Estimates from a network trained on simulations for real and hypothetical materials (not first-principles results)

cubic Au3Dy3P4 (space group I-43d, No. 220)
functional: ML-r2SCAN and r2SCAN+rVV10
static dielectric constant: 29

monoclinic BaGa6In6Ir4 (space group Pm, No. 6)
functional: ML-r2SCAN+rVV10
predicted E_g: 0.0 eV